Estimated by a model fitted to DFT

| Formula | Symmetry | Case | Method | Remark | Result |
|---|---|---|---|---|---|
| SiC | F-43m | N migration by the interstitial mechanism, 3C, charge -1 | ML-estimated DFT (r2SCAN) | - | migration barrier 2.34 eV |
| bixbyite indium sesquioxide | - | Br_O–Ta_In center | surrogate hybrid DFT (HSE06) | - | pairing energy (positive = bound) for neutral defects -0.89 eV |
| α-aluminium oxide | - | Sn_Al–Cu_i center | estimated hybrid DFT (HSE06) | shallow levels aren't counted | (4+/3+) transition level above the valence band 0.29 eV |
| YF3 | Pnma | Cu migration by the interstitial mechanism, orthorhombic, charge +2 | ML-estimated DFT (r2SCAN) | - | migration barrier 1.54 eV |
| zincblende gallium(III) arsenide | - | Ba_Ga–Hf_Ga center | ML-estimated hybrid DFT (HSE06) | - | pairing energy (positive = bound) for Ba_Ga′ + Hf_Ga• -> (Ba_Ga–Hf_Ga)× 0.35 eV |
| diamond-cubic germanium | - | diffusion of the H_Ge-V_Ge complex, q=+1 | ML-predicted hybrid DFT (HSE06) | - | migration barrier 1.57 eV |
| wurtzite ZnO | P63mc | Hf on Zn's site next to Si on Zn's site | ML-hybrid DFT (HSE06) | shallow levels aren't counted | (4+/3+) transition level below the conduction band 0.39 eV |
| monoclinic zirconium oxide | - | Ti_Zr–Zr_i center | ML-estimated hybrid DFT (HSE06) | - | pairing energy (positive = bound) for Ti_Zr′ + Zr_i• -> (Ti_Zr–Zr_i)× 1.25 eV |
| zinc-blende GaSb | F-43m | B on Ga's site next to interstitial F | ML-estimated hybrid DFT (HSE06) | shallow levels aren't counted | (+/-) transition level above the valence band 0.13 eV |
| alpha-quartz silicon dioxide | - | Li_Si–S_O center | ML-predicted hybrid DFT (HSE06) | - | pairing energy (positive = bound) for neutral defects 4.91 eV |
| C (carbon) | Fd-3m | Al_C–Au_C center | ML-estimated hybrid DFT (HSE06) | shallow levels aren't counted | (+/0) donor level above the valence band 0.66 eV |
| InGaZnO4 (IGZO) | P2/m | Cd_In–Si_Zn center, ordered alloy structure | surrogate hybrid DFT (HSE06) | - | pairing energy (positive = bound) for n-type limit, EF = Ec 0.73 eV |
| zincblende zinc(II) sulfide | - | diffusion of the Se_S-V_S complex, q=+2 | surrogate DFT (r2SCAN) | - | migration barrier 1.79 eV |
| monoclinic HfO2 | P21/c | F on O's site next to interstitial Co | surrogate hybrid DFT (HSE06) | - | pairing energy (positive = bound) for F_O• + Co_i′ -> (F_O–Co_i)× 0.57 eV |
| Cu2O (dicopper oxide) | Pn-3m | I_O–Sc_Cu center | estimated hybrid DFT (HSE06) | shallow levels aren't counted | (+/0) donor level above the valence band 1.49 eV |
| diamond cubic Si | Fd-3m | interstitial F next to interstitial Fe | ML-estimated hybrid DFT (HSE06) | shallow levels aren't counted | (+/0) donor level below the conduction band 0.81 eV |
| bulk 2H-molybdenum(IV) sulfide | - | interstitial vanadium diffusion, q=+1 | ML-estimated DFT (r2SCAN) | - | migration barrier 1.17 eV |
| 2H-tungsten diselenide | - | V_Se–Fe_i center | ML-estimated hybrid DFT (HSE06) | - | pairing energy (positive = bound) for neutral defects 1.89 eV |
| cassiterite (stannic oxide) | - | Ge_Sn–Mg_Sn center | ML-hybrid DFT (HSE06) | - | pairing energy (positive = bound) for Ge_Sn× + Mg_Sn• -> (Ge_Sn–Mg_Sn)• 0.54 eV |
| zincblende zinc telluride | - | Nb_Zn–Na_i center | ML-hybrid DFT (HSE06) | shallow levels aren't counted | (+/0) donor level above the valence band 1.43 eV |
| ZnSe | F-43m | As migration by the interstitial mechanism, zinc-blende, charge +2 | surrogate hybrid DFT (HSE06) | - | migration barrier 0.8 eV |
| beta-gallia | - | Cl_O–Nb_Ga center | estimated hybrid DFT (HSE06) | shallow levels aren't counted | (2+/+) double donor level above the valence band 3.01 eV |
| wurtzite beryllia | P6_3mc | As_O–Zr_Be center | surrogate hybrid DFT (HSE06) | - | pairing energy (positive = bound) for p-type limit, EF = Ev -2.15 eV |
| tetragonal stannous oxide | - | Mg_Sn–Sn_O center | estimated hybrid DFT (HSE06) | - | pairing energy (positive = bound) for neutral defects 2.04 eV |
| hexagonal La2O3 | P-3m1 | Li on La's site next to interstitial La | surrogate hybrid DFT (HSE06) | shallow levels aren't counted | (+/-) transition level above the valence band 4.7 eV |
| zinc-blende GaP | F-43m | N on P's site next to Y on Ga's site | ML-hybrid DFT (HSE06) | - | pairing energy (positive = bound) for N_P× + Y_Ga× -> (N_P–Y_Ga)× 0.61 eV |
| w-aluminum nitride | - | Mg_Al–Na_i center | surrogate hybrid DFT (HSE06) | - | pairing energy (positive = bound) for Mg_Al× + Na_i• -> (Mg_Al–Na_i)• 0.3 eV |
| rhombohedral perovskite lanthanum aluminum oxide | - | As_Al–V_O center | ML-hybrid DFT (HSE06) | - | pairing energy (positive = bound) for As_Al× + V_O• -> (As_Al–V_O)• 1.14 eV |
| HfSiO4 | I41/amd | Ti migration by the interstitial mechanism, zircon-type, charge 0 | ML-estimated DFT (r2SCAN) | - | migration barrier 0.74 eV |
| ordered Hf0.5Zr0.5O2 | Pc | P_Zr–Sc_Zr center, ordered alloy structure | estimated hybrid DFT (HSE06) | - | pairing energy (positive = bound) for neutral defects 4.22 eV |
| quartz-type germanium oxide | - | Na_Ge–Si_Ge center | ML-estimated hybrid DFT (HSE06) | - | pairing energy (positive = bound) for Fermi level at the host's own trapped hole's level 0.66 eV |
| h-BN | P63/mmc | B on N's site next to Li on B's site | surrogate hybrid DFT (HSE06) | - | pairing energy (positive = bound) for B_N× + Li_B′ -> (B_N–Li_B)′ 2.38 eV |